Estimates, from a fitted model

For each compound: ML-estimated total thermal conductivity [W/(cm K)]; ML-estimated bulk modulus [GPa]; ML-estimated highest Γ-point phonon frequency [cm^-1]; ML-estimated melting point [K]
Cr(SO₄)F = 0.0441, 60, 1200, 1200
GeAs₂O₇ = 0.087, 78, 970, 1200
ZnNiSb = 0.61, 107, 190, 1200
SnPIr (F4̄3m, No. 216) = 0.128, 162, 360, 1500
EuBr₂ (europium bromide) = 0.0102, 28.8, 150, 1000
Si₃NiAs₄ = 0.073, 88, 430, 1100
Si₀.₂₇Bi₁.₅₁₂Sb₀.₁₆₈S₃.₀₅ = 0.0051, 38.4, 480, 1000
LiInC₃O₅ = 0.0299, 44.4, 1700, 920